Estimated by a model fitted to DFT

Within estimated HSE06, Re on Al's site next to Sn on Al's site in wurtzite AlN (P63mc) is found to have a pair binding energy (Fermi level in the middle of the gap, positive = bound) of -0.4 eV.
Within estimated r2SCAN, Nb migration by the vacancy mechanism in Al2O3 (R-3c) (corundum, on Al's site, paired with a vacancy of Al, charge -2) is found to have a migration barrier of 2.66 eV.
Interstitial Cu next to interstitial Mn in diamond cubic Si (Fd-3m) was studied in surrogate HSE06, where its pair binding energy ((Cu_i-Mn_i) (q = 0) from Cu_i (q = 0) + Mn_i (q = 0), positive = bound) equals 0.87 eV.
Y replacing Si adjacent to a N vacancy defect in sinoite (disilicon dinitride oxide) was studied in ML-predicted HSE06 (remark: shallow levels aren't counted), where its (2-/-) level relative to the valence band maximum equals 4.84 eV.
Within ML-estimated HSE06, B replacing Hf adjacent to C replacing Hf in ferroelectric orthorhombic hafnium oxide (remark: shallow levels aren't counted) is found to have a (-/0) level relative to the valence band maximum of 1.4 eV.
C on P's site next to Mo on In's site in zinc-blende InP (F-43m) was studied in estimated HSE06 (remark: shallow levels aren't counted), where its (0/+) level relative to the valence band maximum equals 0.84 eV.
Sc replacing Mg adjacent to Cu in an interstitial position in magnesium oxide was studied in ML-HSE06, where its pair binding energy ((Sc_Mg-Cu_i) (q = +2) from Sc_Mg (q = +1) + Cu_i (q = +1), positive = bound) equals -0.32 eV.
Al replacing Sn adjacent to Mn in an interstitial position in tetragonal tin monoxide was studied in ML-HSE06, where its pair binding energy (Fermi level at the valence band maximum, positive = bound) equals 0.82 eV.
B on a lattice site adjacent to Bi on a lattice site in diamond (carbon) was studied in ML-HSE06, where its pair binding energy ((B_C-Bi_C) (q = 0) from B_C (q = -1) + Bi_C (q = +1), positive = bound) equals 1.38 eV.
Within surrogate HSE06, Pd on Si's site next to interstitial Cr in zinc-blende SiGe (F-43m) (an ordered alloy) (remark: shallow levels aren't counted) is found to have a (-/0) level relative to the valence band maximum of 0.96 eV.
Within ML-predicted r2SCAN, vacancy-mediated Se diffusion on the Te sublattice in zinc telluride (2+ charge state) is found to have a migration barrier of 1.51 eV.
H in an interstitial position adjacent to a native O interstitial in zinc oxide was studied in ML-predicted HSE06, where its pair binding energy ((H_i-O_i) (q = +1) from H_i (q = +1) + O_i (q = 0), positive = bound) equals 0.31 eV.